Estimated by a model fitted to DFT

Task: estimate the ML-predicted HSE result for Sn on Ga's site next to interstitial Be in wurtzite GaN (P63mc).
Answer: association energy (neutral pair from neutral constituents, > 0 is attractive) 0.06 eV

Task: estimate the estimated HSE result for the $\mathrm{Ga_{Si}}$–$\mathrm{Nb_{Si}}$ pair in alpha-quartz silica (P3$_2$21, #154).
Answer: association energy (($\mathrm{Ga_{Si}}$–$\mathrm{Nb_{Si}}$)′ from $\mathrm{Ga_{Si}}$′ + $\mathrm{Nb_{Si}}^{×}$, > 0 is attractive) 0.11 eV

Task: estimate the ML-HSE result for the $\mathrm{Ba_{Ga}}$–$\mathrm{Li_{i}}$ pair in monoclinic gallium oxide.
Answer: association energy (neutral pair from neutral constituents, > 0 is attractive) 3.65 eV

Q: What does ML-HSE give for the $\mathrm{B_{Zr}}$–$\mathrm{C_{O}}$ pair in m-zirconia?
A: The association energy (neutral pair from neutral constituents, > 0 is attractive) is 4.5 eV.

Q: What does estimated HSE give for the $\mathrm{Be_{Al}}$–$\mathrm{Fe_{Al}}$ pair in alpha-alumina?
A: The association energy (neutral pair from neutral constituents, > 0 is attractive) is 0.75 eV.

Q: What does estimated HSE give for the $\mathrm{Sn_{B}}$–$\mathrm{F_{i}}$ pair in hexagonal boron nitride?
A: The association energy (($\mathrm{Sn_{B}}$–$\mathrm{F_{i}}$)$^{×}$ from $\mathrm{Sn_{B}}^{•}$ + $\mathrm{F_{i}}$′, > 0 is attractive) is 2.32 eV.

Q: What does ML-estimated HSE give for P on Ge's site next to S on Ge's site in diamond-cubic Ge (Fd-3m)?
A: The association energy (($\mathrm{P_{Ge}}$–$\mathrm{S_{Ge}}$)′ from $\mathrm{P_{Ge}}^{•}$ + $\mathrm{S_{Ge}}^{×}$ + 2 e⁻, > 0 is attractive) is 0.94 eV.

Q: What does estimated HSE give for the $\mathrm{V_{Mg}}$–$\mathrm{F_{i}}$ pair in cubic magnesium oxide (Fm$\bar{3}$m, #225)?
A: The association energy (Fermi energy at the valence band edge, > 0 is attractive) is 2.32 eV.

Task: estimate the surrogate HSE result for the $\mathrm{Be_{C}}$–$\mathrm{Sc_{Si}}$ pair in 4H-silicon carbide.
Answer: association energy (($\mathrm{Be_{C}}$–$\mathrm{Sc_{Si}}$)$^{•}$ from $\mathrm{Be_{C}}^{•}$ + $\mathrm{Sc_{Si}}^{×}$, > 0 is attractive) 1.8 eV

Q: What does surrogate HSE give for the $\mathrm{Al_{Sr}}$–$\mathrm{F_{O}}$ pair in antiferrodistortive strontium titanate?
A: The association energy (($\mathrm{Al_{Sr}}$–$\mathrm{F_{O}}$)$^{••}$ from $\mathrm{Al_{Sr}}^{•}$ + $\mathrm{F_{O}}^{•}$, > 0 is attractive) is 0.01 eV.

Task: estimate the ML-estimated HSE result for the $\mathrm{F_{O}}$–$\mathrm{Co_{i}}$ pair in rutile germanium dioxide (P4$_2$/mnm, #136).
Answer: association energy (($\mathrm{F_{O}}$–$\mathrm{Co_{i}}$)$^{••••}$ from $\mathrm{F_{O}}^{•}$ + $\mathrm{Co_{i}}^{•••}$, > 0 is attractive) -1.06 eV

Task: estimate the ML-HSE result for the $\mathrm{Be_{C}}$–$\mathrm{Fe_{i}}$ pair in cubic diamond (carbon).
Answer: association energy (($\mathrm{Be_{C}}$–$\mathrm{Fe_{i}}$)′ from $\mathrm{Be_{C}}$′′ + $\mathrm{Fe_{i}}^{•}$, > 0 is attractive) 3.56 eV

Task: estimate the ML-estimated HSE result for In on Zr's site next to Y on Zr's site in HfZrO4 (Pc) (an ordered alloy).
Answer: association energy (($\mathrm{In_{Zr}}$–$\mathrm{Y_{Zr}}$)$^{•}$ from $\mathrm{In_{Zr}}^{•}$ + $\mathrm{Y_{Zr}}^{×}$, > 0 is attractive) 0.84 eV

Q: What does estimated HSE give for the $\mathrm{N_{O}}$–$\mathrm{K_{i}}$ pair in wurtzite zinc oxide (P6$_3$mc, #186)?
A: The association energy (($\mathrm{N_{O}}$–$\mathrm{K_{i}}$)$^{••••}$ from $\mathrm{N_{O}}^{•••}$ + $\mathrm{K_{i}}^{•}$, > 0 is attractive) is -1.07 eV.

Task: estimate the ML-HSE result for I on S's site next to interstitial H in 2H-WS2 (P63/mmc).
Answer: association energy (($\mathrm{I_{S}}$–$\mathrm{H_{i}}$)$^{••}$ from $\mathrm{I_{S}}^{•}$ + $\mathrm{H_{i}}^{•}$, > 0 is attractive) -0.5 eV

Q: What does surrogate HSE give for the $\mathrm{Ca_{Ga}}$–$\mathrm{Co_{i}}$ pair in monoclinic IGZO (P2/m, #10) (long-range-ordered alloy)?
A: The association energy (($\mathrm{Ca_{Ga}}$–$\mathrm{Co_{i}}$)$^{•}$ from $\mathrm{Ca_{Ga}}$′ + $\mathrm{Co_{i}}^{••}$, > 0 is attractive) is 1.02 eV.

Q: What does ML-estimated HSE give for the $\mathrm{Re_{W}}$–$\mathrm{Be_{i}}$ pair in 2H-tungsten diselenide?
A: The association energy (Fermi energy at the conduction band edge, > 0 is attractive) is 0.42 eV.

Task: estimate the ML-HSE result for the $\mathrm{Cu_{i}}$–$\mathrm{O_{i}}$ pair in cubic yttrium oxide (Ia$\bar{3}$, #206).
Answer: association energy (($\mathrm{Cu_{i}}$–$\mathrm{O_{i}}$)$^{•••}$ from $\mathrm{Cu_{i}}^{••}$ + $\mathrm{O_{i}}^{•}$, > 0 is attractive) -0.04 eV

Task: estimate the ML-estimated HSE result for the $\mathrm{Cd_{In}}$–$\mathrm{Ga_{P}}$ pair in zincblende indium phosphide (F$\bar{4}$3m, #216).
Answer: association energy (Fermi energy at the valence band edge, > 0 is attractive) 1.82 eV

Task: estimate the surrogate HSE result for the $\mathrm{Sr_{B}}$–$\mathrm{F_{i}}$ pair in cubic boron arsenide.
Answer: association energy (($\mathrm{Sr_{B}}$–$\mathrm{F_{i}}$)′′ from $\mathrm{Sr_{B}}$′ + $\mathrm{F_{i}}$′, > 0 is attractive) 0.28 eV

Task: estimate the surrogate HSE result for Hf on Ca's site next to Mg on Ca's site in CaF2 (Fm-3m).
Answer: association energy (($\mathrm{Hf_{Ca}}$–$\mathrm{Mg_{Ca}}$)$^{••}$ from $\mathrm{Hf_{Ca}}^{••}$ + $\mathrm{Mg_{Ca}}^{×}$, > 0 is attractive) 0.27 eV

Task: estimate the estimated HSE result for Br on O's site next to interstitial Cu in monoclinic HfO2 (P21/c).
Answer: association energy (Fermi energy at the conduction band edge, > 0 is attractive) 0.68 eV

Task: estimate the ML-estimated HSE result for interstitial C next to interstitial H in 2H-MoS2 (P63/mmc).
Answer: association energy (($\mathrm{C_{i}}$–$\mathrm{H_{i}}$)′ from $\mathrm{C_{i}}^{×}$ + $\mathrm{H_{i}}$′, > 0 is attractive) 2.17 eV

Task: estimate the ML-predicted HSE result for the $\mathrm{Ag_{Si}}$–$\mathrm{Al_{Si}}$ pair in diamond cubic silicon.
Answer: association energy (neutral pair from neutral constituents, > 0 is attractive) 1.37 eV